Surrogate-model predictions

rhombohedral B13C2(01-12) grown on cubic ZnS(100); ML-estimated r²SCAN+rVV10 (remark: this method failed a lab check: work of separation); work of separation (WoS) 2.92 J m⁻²
cubic LaH2(110) grown on AlB2-type ThNi2(10-10); ML-estimated r²SCAN+rVV10; work of separation (WoS) 2.87 J m⁻²
monoclinic Ni3Sn4(20-1) grown on orthorhombic W2C(101); ML-estimated r²SCAN+rVV10; work of separation (WoS) 3.28 J m⁻²
cubic LaNi2(110) grown on rock-salt KF(100); ML-estimated r²SCAN+rVV10 (remark: this method failed a lab check: work of separation); work of separation (WoS) 0.52 J m⁻²
orthorhombic Ir3Si4(100) grown on orthorhombic CoGe2(201); ML-estimated r²SCAN+rVV10; work of separation (WoS) 2.7 J m⁻²
trigonal SnS2(0001) grown on cubic Xe(110); ML-estimated r²SCAN+rVV10; work of separation (WoS) 0.12 J m⁻²
cubic RuAl(110) grown on SiC(100) [F-43m]; ML-estimated r²SCAN+rVV10 (remark: this method failed a lab check: work of separation); work of separation (WoS) 5.52 J m⁻²
hexagonal NiAs(10-10) grown on hexagonal Ti2AlC(0001); ML-estimated r²SCAN+rVV10; work of separation (WoS) 3.6 J m⁻²
monoclinic Pt3Si(11-1) grown on rock-salt LiH(100); ML-estimated r²SCAN+rVV10 (remark: this method failed a lab check: work of separation); work of separation (WoS) 1.56 J m⁻²
R-3m PdCoO2(01-12) on Fd-3m LaPt2(111); ML-estimated r²SCAN+rVV10; work of separation (WoS) 3.08 J m⁻²
Ta(110) on OsO2(101) (rutile structure); ML-estimated r²SCAN+rVV10 (remark: this method has passed no lab check, and failed one on pairs that react); interfacial cleavage energy 4.96 J m⁻²
cubic YSe(100) grown on cubic Yb(110); ML-estimated r²SCAN+rVV10; work of separation (WoS) 0.9 J m⁻²
monoclinic La2Si2O7(001) grown on tetragonal Si3Ge(210) [diamond structure (310)]; ML-estimated r²SCAN+rVV10; work of separation (WoS) 1.47 J m⁻²
orthorhombic Gd3NbO7(010) grown on tetragonal SrMoO4(001); ML-estimated r²SCAN+rVV10; work of separation (WoS) 1.05 J m⁻²
orthorhombic BaAg2(121) grown on tetragonal TaMoN(001); ML-estimated r²SCAN+rVV10; work of separation (WoS) 1.16 J m⁻²
AlB2-type YSi2(10-11) grown on zircon-type TaBO4(110); ML-estimated r²SCAN+rVV10 (remark: this method failed a lab check: work of separation); work of separation (WoS) 0.84 J m⁻²